# Surrogate-model predictions

- amorphous La0.8Si0.2O1.6/4H-SiC stack: ML-r²SCAN with hybrid band edges (remark: a learned potential made the glass; this method failed a lab check) electron injection barrier 0.9 eV
- amorphous Sc0.6Si0.4O1.7/SiGe stack: ML-r²SCAN with hybrid band edges (remark: a learned potential made the glass; this method failed a lab check) electron injection barrier 2.6 eV
- amorphous Ta0.8Ge0.2O1.6/InAlAs2 stack: ML-r²SCAN with hybrid band edges (remark: a learned potential made the glass; this method failed a lab check) electron injection barrier 1.0 eV
- amorphous Ta0.6B0.4O2.1/WS2 monolayer stack: ML-r²SCAN with hybrid band edges (remark: a learned potential made the glass; this method failed a lab check) electron injection barrier 0.8 eV
- amorphous ScBO3 on InAs: ML-r²SCAN with hybrid band edges (remark: a learned potential made the glass; this method failed a lab check) electron injection barrier 4.1 eV
- amorphous Lu0.7P0.3O1.8 on GaN: ML-r²SCAN with hybrid band edges (remark: a learned potential made the glass; this method failed a lab check) electron injection barrier 2.7 eV
- amorphous Hf0.8Al0.2O1.63N0.18/4H-SiC stack: ML-r²SCAN with hybrid band edges (remark: a learned potential made the glass; this method failed a lab check) electron injection barrier 0.7 eV
- amorphous Sr0.6Ta0.4O1.6/4H-SiC stack: ML-r²SCAN with hybrid band edges (remark: a learned potential made the glass; this method failed a lab check) electron injection barrier 0.0 eV
- amorphous Al0.8Be0.2O1.4/InGaAs2 stack: ML-r²SCAN with hybrid band edges (remark: a learned potential made the glass; this method failed a lab check) electron injection barrier 3.2 eV
- amorphous Mg0.8In0.2O1.1/Si stack: ML-r²SCAN with hybrid band edges (remark: a learned potential made the glass; this method failed a lab check) electron injection barrier 0.2 eV
- amorphous Ta0.6La0.4O2.1/GaSb stack: ML-r²SCAN with hybrid band edges (remark: a learned potential made the glass; this method failed a lab check) electron injection barrier 1.9 eV
- amorphous Zr0.6Sc0.4O1.8/Si stack: ML-r²SCAN with hybrid band edges, after melting in r²SCAN (remark: this method failed a lab check) electron injection barrier 1.3 eV
- amorphous Ga0.9Pa0.1O1.6/Ge stack: ML-r²SCAN with hybrid band edges (remark: a learned potential made the glass; this method failed a lab check) electron injection barrier 0.7 eV
- amorphous La0.6Lu0.4O1.29N0.14/GaN stack: ML-r²SCAN with hybrid band edges (remark: a learned potential made the glass; this method failed a lab check) electron injection barrier 1.3 eV
- amorphous Al0.7Sm0.3O0.91N0.39/GaN stack: ML-r²SCAN with hybrid band edges (remark: a learned potential made the glass; this method failed a lab check; 4f levels left out) electron injection barrier 1.6 eV
- amorphous Ta0.9La0.1S1.75As0.44/4H-SiC stack: ML-r²SCAN with hybrid band edges (remark: a learned potential made the glass; this method failed a lab check) electron injection barrier 0.3 eV